Machine-learning estimates, not calculations

a SrHfO₃(001) [Pnma]/InGaP₂(112) [P4̄m2] [zincblende (110)] stack was studied in ML-predicted r²SCAN+rVV10, where its work of separation per unit area equals 1.32 J/m².

Within ML-predicted r²SCAN+rVV10, P63/mmc BaNiO3(10-10) on C2/m Sc2Si2O7(010) is found to have a work of separation per unit area of 0.66 J/m².

a RbI(110) [Fm3̄m]/Y₂Ti₂O₇(110) [Fd3̄m] stack was studied in ML-predicted r²SCAN+rVV10, where its work of separation per unit area equals 0.51 J/m².

Fm-3m PbSe(100) on P213 FeSi(100) was studied in ML-predicted r²SCAN+rVV10, where its work of separation per unit area equals 1.78 J/m².

Within ML-predicted r²SCAN+rVV10, a PtTe(0001) [R3̄m]/Ag₂SiS₃(101̄) [P2₁/c] stack (remark: this method failed a lab check: work of separation) is found to have a work of separation per unit area of 0.35 J/m².

P4/mmm BaNb4O6(001) on Ia-3 AgSbF6(100) was studied in ML-predicted r²SCAN+rVV10 (remark: this method failed a lab check: work of separation), where its work of separation per unit area equals 1.61 J/m².

a Pt(111) [Fm3̄m]/MoN(101̄0) [P6₃mc] stack was studied in ML-predicted r²SCAN+rVV10, where its work of separation per unit area equals 3.38 J/m².

Im-3m W(110) on Fd-3m NdMg2(110) was studied in ML-predicted r²SCAN+rVV10, where its work of separation per unit area equals 3.08 J/m².

a HgIn(011̄2) [R3̄m]/GaPO₄(101̄0) [P3₁21] stack was studied in ML-predicted r²SCAN+rVV10 (remark: this method failed a lab check: work of separation), where its work of separation per unit area equals 0.74 J/m².

a BaNbO₃(100) [Pm3̄m]/Ag₂O(100) [Pn3̄m] stack was studied in ML-predicted r²SCAN+rVV10 (remark: this method failed a lab check: work of separation), where its work of separation per unit area equals 3.26 J/m².

an Y₃Ge₄(001) [Cmcm]/W(110) [Im3̄m] stack was studied in ML-predicted r²SCAN+rVV10, where its work of separation per unit area equals 3.34 J/m².

Within ML-predicted r²SCAN+rVV10, Pm-3m NbIr3(100) on P6/mmm YCu5(10-10) is found to have a work of separation per unit area of 4.35 J/m².

a MnGa(001) [P4/mmm]/NdZn(111) [Pm3̄m] stack was studied in ML-predicted r²SCAN+rVV10, where its work of separation per unit area equals 2.88 J/m².

Within ML-predicted r²SCAN+rVV10, a Ni(100) [Fm3̄m]/ZrPtGe(100) [Pnma] stack is found to have a work of separation per unit area of 4.06 J/m².

Within ML-predicted r²SCAN+rVV10, Fm-3m LiI(110) on F-43m CdSe(100) is found to have a work of separation per unit area of 0.33 J/m².

Within ML-predicted r²SCAN+rVV10, a MoSi₂(110) [I4/mmm]/LaSn₃(111) [Pm3̄m] stack is found to have a work of separation per unit area of 1.96 J/m².